Estimates, from a fitted model

For each compound: ML-estimated band-gap energy [electron volts]; ML-estimated Debye temperature [K]; ML-estimated static dielectric constant ε_s; ML-estimated microhardness [GPa]; ML-estimated ΔH_f [eV per atom]
LiPCO5 [Pmn21] = 8.2, 525, 5.4, 3.35, -2.19
Be3H4O10V2 = 3.6, 510, 6.3, 4.89, -2.16
Hg3O4Tl2 = 2.0, 130, 13, 1.44, -0.54
B4H2O9Sr2 = 6.4, 448, 7.5, 5.1, -2.66
Cu0.92Mn0.08CSN [R3m] = 3.5, 256, 5.5, 2.53, 0.10
I2O6Pb = 3.8, 199, 18, 1.98, -0.62
V1.8As0.2Bi4O11 = 2.3, 284, 38, 3.52, -1.74
Mo0.995Bi0.005O3 = 2.9, 406, 18, 5.2, -1.92